ML estimates (not calculations)

ML-r²SCAN run on Ga3Pd9Er2(100) surface (C2/c, no. 15) finished: E_vac − E_F = 4.16 eV
ML-HSE06 run on Ag7In2Tl14Nb7Te3S28 (P2_1/c, no. 14) finished: estimated E_g = 1.81 eV
ML-r²SCAN run on Hf2GeO2(01-13) surface (P-3m1, no. 164) finished: E_vac − E_F = 3.77 eV
ML-HSE06 run on Y2Ge4CN6 (P2_1/c, no. 14) finished: estimated E_g = 3.75 eV
an ML model of a dielectric-dependent hybrid with spin–orbit coupling run on β-Al0.75Ga1.25O3–β-Al0.25In0.5Ga1.25O3 heterointerface on β-Al0.25In0.5Ga1.25O3(001) (remark: this method failed a lab check) finished: valence band offset ΔE_v (positive if lower in β-Al0.25In0.5Ga1.25O3) = -0.11 eV
ML-r2SCAN+rVV10 with HSE06 band edges run on MgS (P6_3mc, no. 186), S_i, under the most favorable growth conditions for the defect (remark: further charges may be stable) finished: defect formation energy with E_F halfway between the VBM and CBM = 1.42 eV
ML-r2SCAN+rVV10 run on monolayer GaTe in contact with AuIn2(111) finished: unrelaxed work of adhesion = 0.33 J m-2
ML-r²SCAN run on TiNi/AlGaAs2(110) metal-semiconductor junction finished: interfacial energy = 0.38 J m-2
an ML model of a dielectric-dependent hybrid with spin–orbit coupling run on Ba0.5Ca0.5HfO3–SrZr0.5Hf0.5O3 heterointerface on BaSnO3(001) (remark: this method failed a lab check) finished: valence band offset ΔE_v (positive if lower in SrZr0.5Hf0.5O3) = 0.03 eV
ML-r2SCAN with hybrid band edges run on a-Si0.8Sc0.2O1.9/GaAs interface (remark: a learned potential made the glass; this method failed a lab check) finished: electron injection barrier = 3.57 eV
an ML model of a dielectric-dependent hybrid with spin–orbit coupling run on BiYO3–Ba0.5Ca0.5Sn0.75Ti0.25O3 heterointerface on SrTiY3(001) (remark: this method failed a lab check) finished: valence band offset ΔE_v (positive if lower in Ba0.5Ca0.5Sn0.75Ti0.25O3) = 1.48 eV
ML-HSE06 run on Sr5Ti2N6 (P-1), (001) surface, from the bulk band edges finished: ionisation energy = 2.45 eV